A fitted model's guesses for materials that may not exist (not simulated directly).

With ML-r2SCAN+rVV10, we obtain for amorphous Sr57Si43 oxynitride with 15% N (remark: a learned potential made the glass) a Young's modulus of 70 GPa.